At the ML-r2SCAN meta-GGA level, SrPtAs₂ (R3̄m, no. 166) shows an interband part of Im ε(ω) at a photon energy of 1 eV of 7.6.